ML estimates for possibly hypothetical materials:

| formula | symmetry | system | functional | VBM depth below vacuum [eV] |
|---|---|---|---|---|
| Zn4NiO6(10-11) | R-3c, no. 167 | from the bulk band edges | ML-HSE06 | 7.15 |
| NaSrAmW2O9(2 1 3) | I-4, no. 82 | from the bulk band edges | ML-r²SCAN | 5.26 |
| ZnBe2N2(10-10) | P-3m1, no. 164 | from the bulk band edges | ML-HSE06 | 5.03 |
| B2 SrS(3 2 1) | - | from the bulk band edges | ML-HSE06 | 4.42 |
| C7H6SbF3N4O3S(1 0 0) | P2_1, no. 4 | from the bulk band edges | ML-r2SCAN+rVV10 | 6.23 |
| Ag2HgSiSe4(2 3 0) | Pmn2_1, no. 31 | from the bulk band edges | ML-r²SCAN | 5.41 |
| Fe2O2(CeO3) | P21/c | (100) surface, from the bulk band edges | ML-HSE06 | 7.02 |
| ordered Mg0.75Hg0.25Te(2 1 0) | P-43m, no. 215 | from the bulk band edges | ML-HSE06 | 6.37 |
| Rb6CoS4 | P63mc | (10-10) surface, from the bulk band edges | ML-HSE06 | 2.65 |
| Sr3LaCoO6(01-12) | R-3c, no. 167 | from the bulk band edges | ML-HSE06 | 4.49 |
| CsZn4As3(1 0 2) | P4/mmm, no. 123 | from the bulk band edges | ML-HSE06 | 3.95 |
| ordered GaSe0.75S0.25(1 0 0) | P2_1/m, no. 11 | from the bulk band edges | ML-r2SCAN+rVV10 | 5.46 |
| PbCu2GeS4(01-11) | P3_121, no. 152 | from the bulk band edges | ML-HSE06 | 5.72 |
| Sr5TiMnN6(1 1 0) | P-4, no. 81 | from the bulk band edges | ML-r²SCAN | 2.28 |
| benitoite-type BaSnSi3O9(11-20) | - | from the bulk band edges | ML-HSE06 | 8.96 |
| HgNb2O6 | Pbcn | (010) surface, from the bulk band edges | ML-r²SCAN | 7.94 |
| BeSnAsP(0 1 1) | I2_12_12_1, no. 24 | from the bulk band edges | ML-r²SCAN | 4.85 |
| KAlHfSiN4(1 0 1) | P2_1/m, no. 11 | from the bulk band edges | ML-HSE06 | 4.18 |
| MgSn2O5 | P-1 | (001) surface, from the bulk band edges | ML-HSE06 | 8.35 |
| K2OsCOBr5(0 1 1) | Pnma, no. 62 | from the bulk band edges | ML-r2SCAN+rVV10 | 6.13 |
| TiO2 | P41212 | (100) surface, from the bulk band edges | ML-HSE06 | 8.70 |
| C7H13N3(1 0 0) | P-1, no. 2 | from the bulk band edges | ML-r²SCAN | 4.78 |
| GeSi8C9(21-30) | P6_3cm, no. 185 | from the bulk band edges | ML-r²SCAN | 5.92 |
| Cr3Mo2O12(1 1 0) | Pbcn, no. 60 | from the bulk band edges | ML-HSE06 | 9.12 |